| compound | space group | method | basal-plane hole effective mass [m0] |
|---|---|---|---|
| K3Ta3O12B2 | P-62m | ML-r²SCAN | 11.9 |
| Rb3CeBi3S8 | R-3m | ML-r²SCAN+rVV10 | 1.25 |
| MgCN2 | R-3m | ML-r²SCAN | 1.80 |
| Sc6SO12 | R-3 | ML-r²SCAN | 4.5 |
| CoNa6F12 | R-3 | ML-r²SCAN | 18.1 |
| Na2RbKS2 | P4mm | ML-r²SCAN+rVV10 | 1.68 |
| Li8SiO6 | R-3 | ML-r²SCAN | 4.6 |
| SrSnB2O6 | R-3 | ML-r²SCAN+U | 2.93 |
| FeTl2RbBr6 | R-3 | ML-r²SCAN+U+rVV10 | 2.27 |
| Mg3Sr21C8O40 | I4/mcm | ML-r²SCAN | 5.5 |
| PaLaS4 | P4/mmm | ML-r²SCAN+rVV10 | 0.46 |
| InPO4 | I41/a | ML-r²SCAN | 3.6 |